Surrogate-model predictions

[surrogate HSE06] low quartz (SiO2), Ga atom occupying a Si site paired with substitutional Sn on the Si sublattice (remark: shallow levels aren't counted): 0/-1 ionization level above the VBM = 1.58 eV
[ML-HSE06] HfZrO4 (Pc), Na_Zr-P_Hf complex, an ordered alloy (remark: shallow levels aren't counted): ε(-4/-6) referenced to the valence band edge = 5.43 eV
[ML-predicted HSE06] HfO2 (Pca21), lanthanum at a hafnium site paired with sodium at a hafnium site (remark: shallow levels aren't counted): location of ε(-1/-2) above the valence band edge = 1.25 eV
[estimated HSE06] silicon, extra Mn atom between lattice sites paired with Pt at a site normally held by Si at nearest-neighbour distance (remark: shallow levels aren't counted): ε(+2/+1) referenced to the valence band edge = 0.04 eV
[surrogate HSE06] zinc-blende GaSb, W_Ga-Cu_i pair (remark: shallow levels aren't counted): location of ε(+2/+1) above the valence band edge = 0.25 eV
[ML-HSE06] θ-Al2O3, As_Al-V_Al complex (remark: shallow levels aren't counted): thermodynamic +1/0 level above the valence band = 0.89 eV
[ML-predicted HSE06] wurtzite AlN, Mg-on-Al substitution and substitutional As on the N site side by side (remark: shallow levels aren't counted): +4/+3 ionization level above the VBM = 0.45 eV
[surrogate HSE06] zinc-blende GaAs, Al on Ga's site next to O on As's site (remark: shallow levels aren't counted): ε(+1/-1) referenced to the valence band edge = 0.89 eV
[ML-HSE06] hexagonal La2O3, nearest-neighbor pair of a C_i interstitial and B in place of one La atom (remark: shallow levels aren't counted): transition level above valence band (-2/-4) = 4.82 eV
[ML-predicted HSE06] 4H-SiC (P63mc), Cl_C-N_Si complex (remark: shallow levels aren't counted): energy of the +2/+1 transition above the valence band top = 2.19 eV
[ML-estimated HSE06] tetragonal SrTiO3 (I4/mcm), N at an O site next to Zr replacing a Sr atom (remark: shallow levels aren't counted): +7/+6 level relative to the VBM = 1.09 eV
[surrogate HSE06] beta-Ga2O3, In on the Ga sublattice adjacent to W at a site normally held by Ga (remark: shallow levels aren't counted): ε(+1/0) above the valence band maximum = 3.54 eV